Q: What does ML-HSE06+D3 give for rhombohedral NaF3 in No. 166?
A: The magnetic moment is 0.000 μ_B/atom.

Q: What does ML-HSE06 with spin–orbit coupling give for the In0.6875Ga0.3125As0.5P0.5/InxGa1−xAs (x = 0.75) heterojunction, coherently strained to (110)-oriented InP?
A: The predicted bandgap of In0.75Ga0.25As is 0.460 eV.

Task: estimate the ML-DFT-r2SCAN result for triclinic ordered Na1.5K0.5TiSe3 in No. 2.
Answer: volume per atom 26.7 A^3/atom

Task: estimate the ML-DD-r²SCANH with spin-orbit coupling result for MgAl8Zn3O16 in P3.
Answer: E_g^dir − E_g (DD-r2SCANH) 0.032 eV

Task: estimate the ML-DFT-r2SCAN result for tetragonal Mg2Li4Pt2P in No. 139.
Answer: absorption cross section per unit volume of a small sphere in water from 400 to 700 nm 22.1 μm²/μm³

Task: estimate the ML-DFT-r2SCAN result for tetragonal Pd2ScGa in No. 123.
Answer: lowest plasma frequency ω_p 5.24 eV

Q: What does ML-DFT-r2SCAN give for rhombohedral ordered ZnTe0.5S0.5 in No. 166?
A: The largest ω_LO among the polar modes is 305 cm^-1.

Q: What does ML-r²SCAN+rVV10 give for Ba2MoI5Br in I4mm?
A: The electron effective mass m_n* (density of states) is 1.38 mₑ.

Task: estimate the ML-r²SCAN+rVV10 shifted to the HSE06 gap result for orthorhombic AuGaS2 in No. 49.
Answer: direct absorption coefficient at 589 nm 0.0 per μm

Task: estimate the ML-r²SCAN+rVV10 result for a hexagonal YCu5(0001)/rhombohedral PtCoO2(0001) stack.
Answer: contact potential difference -1.04 eV

Q: What does ML-r²SCAN+rVV10 with HSE06 band edges give for tetragonal actinium oxybromide (001)/rhombohedral Sb2Te2Se(0001)?
A: The conduction band offset E_c(AcOBr) − E_c(Sb2Te2Se) is 2.31 eV.

Q: What does ML-r²SCAN+rVV10 give for tetragonal ordered BaSe0.5S0.5 in No. 123?
A: The m_h (∥ ab) is 0.78 mₑ.